Estimated by a model fitted to DFT

monoclinic ZrO2, single Sc atom replacing Zr and the W-on-Zr substitution side by side by estimated HSE06 → E_B (neutral) 3.23 eV